Rough figures, taken from calculations and perturbed at random

{"compound": "monoclinic HfO₂", "space_group": "#14", "system": "zirconium dopant on a hafnium site paired with a zirconium dopant on a hafnium site", "method": "approximate hybrid DFT (HSE06)", "binding energy (positive if they attract) (Zr_Hf(0) + Zr_Hf(0) → Zr_Hf–Zr_Hf(0)) [eV]": -0.38}
{"compound": "zinc-blende GaAs", "space_group": "F-43m", "system": "interstitial H next to interstitial H", "method": "approximate hybrid DFT (HSE06)", "binding energy (positive if they attract) (between neutral defects) [eV]": 2.48}
{"compound": "Si", "system": "substitutional tellurium impurity paired with hydrogen at an interstitial site", "method": "approximate hybrid DFT (HSE06)", "binding energy (positive if they attract) (between neutral defects) [eV]": 1.96}
{"compound": "GaN", "system": "arsenic dopant on a nitrogen site paired with a zinc dopant on a gallium site", "method": "approximate hybrid DFT (HSE06)", "remark": "As_N–Zn_Ga can rearrange into a lower defect", "binding energy (positive if they attract) (between neutral defects) [eV]": 1.27}
{"compound": "AlN", "system": "boron dopant on an aluminum site paired with a beryllium dopant on an aluminum site", "method": "approximate hybrid DFT (HSE06)", "binding energy (positive if they attract) (B_Al(0) + Be_Al(-1) → B_Al–Be_Al(-1)) [eV]": 0.29}
{"compound": "ZnO", "system": "silver dopant on a zinc site paired with a gallium dopant on a zinc site", "method": "approximate hybrid DFT (HSE06)", "binding energy (positive if they attract) (Fermi level at mid-gap) [eV]": 0.48}
{"compound": "alpha-quartz SiO₂", "system": "phosphorus dopant on a silicon site paired with a phosphorus dopant on a silicon site", "method": "approximate hybrid DFT (HSE06)", "remark": "the host may rearrange around P_Si–P_Si(0)", "transition level above valence band (+2/0) [eV]": 4.29}
{"compound": "ordered Hf₀.₅Zr₀.₅O₂", "space_group": "#7", "system": "carbon dopant on an oxygen site paired with a strontium dopant on a hafnium site, ordered alloy phase", "method": "approximate hybrid DFT (HSE06)", "binding energy (positive if they attract) (C_O(0) + Sr_Hf(-2) → C_O–Sr_Hf(-2)) [eV]": 0.33}
{"compound": "4H-SiC", "system": "titanium dopant on a silicon site paired with a silicon vacancy defect", "method": "approximate hybrid DFT (HSE06)", "remark": "Ti_Si–v_Si(-1) can rearrange into a lower defect; Ti_Si–v_Si can rearrange into a lower defect; v_Si can rearrange into a lower defect", "binding energy (positive if they attract) (Fermi level at mid-gap) [eV]": 0.05}
{"compound": "Ge", "system": "substitutional nitrogen impurity paired with a substitutional tin impurity", "method": "approximate hybrid DFT (HSE06)", "binding energy (positive if they attract) (between neutral defects) [eV]": 0.47}
{"compound": "zinc-blende InP", "space_group": "F-43m", "system": "C on P's site next to Cd on In's site", "method": "approximate hybrid DFT (HSE06)", "remark": "C_P–Cd_In can rearrange into a lower defect", "binding energy (positive if they attract) (Fermi level at mid-gap) [eV]": -0.66}
{"compound": "zinc-blende ZnS", "system": "sulfur divacancy", "method": "approximate hybrid DFT (HSE06)", "transition level above valence band (+2/0) [eV]": 1.47}
{"compound": "hexagonal GeO₂", "system": "aluminum dopant on a germanium site paired with an aluminum dopant on a germanium site", "method": "approximate hybrid DFT (HSE06)", "transition level above valence band (-1/-2) [eV]": 3.54}
{"compound": "corundum Al₂O₃", "system": "phosphorus interstitial migration, charge state -1", "method": "approximate DFT (r2SCAN)", "migration barrier (in all three dimensions) [eV]": 1.19}
{"compound": "zircon-type HfSiO₄", "system": "fluorine dopant on an oxygen site paired with an oxygen vacancy defect", "method": "approximate hybrid DFT (HSE06)", "transition level above valence band (+3/+1) [eV]": 2.98}
{"compound": "rhombohedral LaAlO3", "space_group": "R-3c", "system": "Hf on Al's site next to a vacancy of Al", "method": "approximate hybrid DFT (HSE06)", "remark": "the host may rearrange around Hf_Al–v_Al(+1)", "transition level above valence band (+1/-2) [eV]": 0.78}
{"compound": "cubic Y2O3", "space_group": "Ia-3", "system": "Zn on Y's site", "method": "approximate hybrid DFT (HSE06)", "remark": "the host may rearrange around Zn_Y(+1)", "transition level above valence band (+1/0) [eV]": 0.52}
{"compound": "β-Ga₂O₃", "system": "lithium dopant on a gallium site paired with lithium at an interstitial site", "method": "approximate hybrid DFT (HSE06)", "binding energy (positive if they attract) (Li_Ga(0) + Li_i(+1) → Li_Ga–Li_i(+1)) [eV]": 1.28}
{"compound": "YF3", "space_group": "Pnma", "system": "S migration by the interstitial mechanism, orthorhombic, charge -2", "method": "approximate hybrid DFT (HSE06)", "migration barrier (within the (1 0 0) plane) [eV]": 0.87}
{"compound": "2H-MoS₂", "space_group": "#194", "system": "phosphorus dopant on a sulfur site paired with a sulfur vacancy defect", "method": "approximate hybrid DFT (HSE06)", "remark": "P_S–v_S(-2) has its parts in two layers", "transition level above valence band (-1/-2) [eV]": 0.97}
{"compound": "wurtzite BeO", "system": "magnesium interstitial migration, charge state +2", "method": "approximate hybrid DFT (HSE06)", "remark": "In r2SCAN a form with the displaced host atom further from the guest, or the host further rearranged, lies up to 0.2 eV below the lowest compact form", "migration barrier (within the (0 0 1) plane) [eV]": 1.01}
{"compound": "zinc-blende BAs", "system": "hydrogen interstitial migration, charge state -1", "method": "approximate hybrid DFT (HSE06)", "migration barrier (in all three dimensions) [eV]": 1.09}
{"compound": "rutile (TiO₂)", "system": "fluorine dopant on an oxygen site paired with a titanium vacancy defect", "method": "approximate hybrid DFT (HSE06)", "remark": "sensitive to the host's soft mode; the host may rearrange around F_O–v_Ti(+1); F_O–v_Ti can rearrange into a lower defect", "transition level above valence band (+1/-3) [eV]": 1.51}
{"compound": "2H-WSe₂", "space_group": "#194", "system": "nitrogen dopant on a selenium site paired with a niobium dopant on a tungsten site", "method": "approximate hybrid DFT (HSE06)", "binding energy (positive if they attract) (N_Se(0) + Nb_W(-1) → N_Se–Nb_W(-1)) [eV]": 0.08}